Values estimated by a neural network for possibly hypothetical materials

Calculations on InMnBi2O6 [P1] with ML-r2SCAN+U yield an estimated band gap of 1.47 eV.

With ML-r²SCAN, we obtain for RbBiCu2F8 [R3c] a hole mass of 11.2 m_e.